Task: estimate the ML-r²SCAN result for RuPd5B4 (space group C2/m, monoclinic).
Answer: G-modulus 62 GPa

Q: What does ML-r²SCAN+rVV10 give for Tl3Y2BiS6 (space group C2/m)?
A: The hole effective mass mp* is 0.41 mₑ.

Task: estimate the ML-r²SCAN+rVV10 result for BL V2PdSe6 (remark: this method failed a lab check).
Answer: W_sep 0.378 J/m²

Q: What does ML-r²SCAN+rVV10 give for amorphous Al48Mo29Si23 oxynitride with 17% N (remark: a learned potential made the glass)?
A: The formation energy relative to the pure elements is -2.58 eV per atom.

Task: estimate the ML-r²SCAN+rVV10 result for Sr5CaSe6 (space group C2/m, monoclinic).
Answer: hole effective mass mp* 0.80 mₑ

Task: estimate the ML-r²SCAN+rVV10 result for Zn (0001) on top of NbN (001) (rock salt type) (remark: this method failed a lab check).
Answer: ideal work of separation 1.29 J/m²

Q: What does ML-HSE06 give for a nitrogen-on-oxygen substitution in strontium indium oxide (SrIn2O4) (space group Pnma, orthorhombic) (remark: further charges may be stable)?
A: The acceptor ionization energy (0/1-) is 1.87 eV.

Q: What does ML-r²SCAN+rVV10 give for CaMoO4 (001) [I41/a]/Te (10-10) [P3121] (remark: this method failed a lab check)?
A: The ideal work of separation is 0.27 J/m².

Task: estimate the ML-r²SCAN result for La4Hf8Co3C3 (space group R3m, rhombohedral).
Answer: formation energy -0.31 eV per atom

Task: estimate the ML-r²SCAN+rVV10 with HSE06 band edges result for SrCl2 (110) [Fm-3m] grown on LaOBr (001) [P4/nmm].
Answer: valence band step from LaOBr to SrCl2 0.45 eV

Task: estimate the ML-r²SCAN+rVV10 result for C16H12BrNO5Se (space group P-1).
Answer: formation energy -0.17 eV per atom

Task: estimate the ML-r²SCAN result for the BaSr4Au2 (1110) surface (space group I-4m2, tetragonal).
Answer: vacuum work function 2.54 eV

Q: What does ML-HSE06 + spin-orbit coupling give for the In0.375Al0.3125Ga0.3125As–In0.9375Ga0.0625P heterointerface on GaAs(001) (remark: this method failed a lab check)?
A: The valence band step from In0.9375Ga0.0625P to In0.375Al0.3125Ga0.3125As is 0.30 eV.

Task: estimate the ML-r²SCAN result for the (11-1) surface of Ca6Al2O (space group C2/m).
Answer: surface formation energy 0.67 J/m²

Task: estimate the ML model of the study of adsorption in HSE06 (starting from r²SCAN's structures) result for the SrPt (0001) surface (space group R-3m, rhombohedral).
Answer: HSE06 adsorption energy of CO -0.62 eV

Q: What does ML-r²SCAN+rVV10 give for RuAl (110) on top of TeO2 (100) (paratellurite type) (remark: this method failed a lab check)?
A: The ideal work of separation is 1.45 J/m².

Q: What does an ML model of a dielectric-dependent hybrid + spin-orbit coupling give for the La0.5Y0.5Sc0.25In0.75O3–La0.5Bi0.5In0.5Y0.5O3 heterointerface on NdGaO3(001) (remark: this method failed a lab check)?
A: The valence band step from La0.5Bi0.5In0.5Y0.5O3 to La0.5Y0.5Sc0.25In0.75O3 is -0.73 eV.

Task: estimate the ML-r²SCAN with HSE06 band edges result for a copper-on-hydrogen substitution in W(NH3)O3 (space group P1, triclinic) (remark: further charges may be stable).
Answer: acceptor ionization energy (0/1-) 3.40 eV

Q: What does ML-r²SCAN give for a-(SiO2)0.76(Sc2O3)0.117(TiO2)0.123 (remark: a learned potential made the glass)?
A: The energy of formation (E_form) is -3.07 eV per atom.

Q: What does ML-r²SCAN with HSE06 band edges give for a nitrogen-on-tellurium substitution in Cd4MnTe5 (space group I-4, tetragonal) (in the growth limit that most favours this defect) (remark: further charges may be stable)?
A: The energy of defect formation with the Fermi level at the gap centre is 2.65 eV.

Q: What does ML-r²SCAN+rVV10 give for K2OsCOCl5 (space group Pnma, orthorhombic)?
A: The bulk elastic modulus is 17.8 GPa.

Task: estimate the ML-r²SCAN result for the MoMg3 (110) surface (space group Fm-3m, cubic).
Answer: *CO adsorption energy ΔE from r2SCAN -2.26 eV

Task: estimate the ML-r²SCAN result for a-Hf0.76Ta0.24O1.649N0.314 (remark: a learned potential made the glass).
Answer: εs 21.5

Task: estimate the ML-HSE06 result for Mo on Te's site in MgMoTeO6 (space group P-421m) (remark: further charges may be stable).
Answer: (1+/0) charge transition level above the VBM 2.80 eV